LiCu₂H₃S₂O₁₀ (C2/m)
functional: ML-r2SCAN meta-GGA
predicted smallest direct gap: 1.46 eV

Pd₇SnSe₂ (I4/mmm)
functional: ML-r2SCAN meta-GGA
ε2 at 1.5 eV excluding the intraband (Drude) term: 24.2

Na₂TeCl₆ (Fm3̄m)
functional: ML-r2SCAN and r2SCAN+rVV10
largest ωLO among the polar modes: 305 cm^-1

Sm2Ti2Si5MoPd4 (P4/mmm)
functional: ML-r2SCAN meta-GGA
remark: 4f moments left out
saturation magnetic polarisation Js: 0.017 T

La₂Cu₂O₅ (C2/m)
functional: ML-r2SCAN meta-GGA
magnetic transition temperature (MFA): 459 K

ordered Cs₀.₅K₁.₅O (P4̄m2)
functional: ML-r2SCAN meta-GGA
electron effective mass for density of states calculations: 0.40 m0

W(110) on Pt-ended PtCoO2(0001) (delafossite structure)
functional: ML-r2SCAN+rVV10
interface spacing: 2.24 Å

orthorhombic Rb₂PtS₂(001)/orthorhombic Ca₂Ge(011) interface
functional: ML-r2SCAN+rVV10
shortest film–substrate distance: 2.80 Å